Estimates, from a fitted model

Columns: ML-estimated E_g [eV]; ML-estimated zero-frequency dielectric constant; ML-estimated formation enthalpy [eV/atom]; ML-estimated indentation hardness [GPa]
BeAl<sub>4</sub>S<sub>7</sub> (Pc, monoclinic) is 4.39 8.8 -1.33 4.67
CsPb0.79Sn0.21I3 is 1.50 25.6 -1.06 0.449
Y<sub>0.8</sub>Mo<sub>0.2</sub>Cl<sub>3</sub> is 2.98 5.9 -2.26 1.35
P4SmAgO12 is 5.31 7.7 -2.54 5.2
NaCa<sub>0.75</sub>Cu<sub>0.25</sub>Sb<sub>2</sub>F<sub>9</sub> is 3.38 7.8 -2.79 2.15
Tl<sub>0.89</sub>In<sub>0.8</sub>Sn<sub>0.11</sub>Se<sub>2</sub> is 1.73 25.9 -0.54 1.02
AsSe<sub>0.92</sub>N<sub>0.08</sub>I is 1.69 17.0 -0.11 0.75
Tl<sub>2</sub>Cd<sub>0.76</sub>Mg<sub>0.24</sub>GeS<sub>4</sub> is 2.33 21.9 -0.57 1.27